formula  space group  case  theory  remark  result
LiInTe  R-3m, #166  -  ML-r²SCAN+rVV10  -  mean electron mass 0.34 m_e
V12Ge3Sb  Pmmm, #47  -  ML-r²SCAN  -  bulk modulus 186 GPa
Sr2La3Bi10Rh5  P6_3, #173  -  ML-r²SCAN  -  phonon-limited resistivity at 300 K 139 μΩ cm
K9Eu3Si12O32Br2  Cc, #9  -  ML-r²SCAN  -  predicted band gap 0.46 eV
LaY(AsO4)2  I-4, #82  -  ML-r²SCAN  -  mean electron mass 0.62 m_e
Pm-3m SrTl(110) on R-3 Y6WO12(10-11)  -  -  ML-r²SCAN+rVV10 with HSE06 band edges  this method failed a lab check  electron barrier 0.32 eV
ZnBe2Te3  C2, #5  missing Be atom (V_Be)  ML-DD-RSH-CAM  further charges may be stable  transition level above valence band (0/-1) 0.30 eV
Y3AuS3O3  P3_112, #151  -  ML-r²SCAN+rVV10  -  mean lattice thermal conductivity with one isotope of each element at 300 K by the Boltzmann equation in r2SCAN 3.15 W/(m K)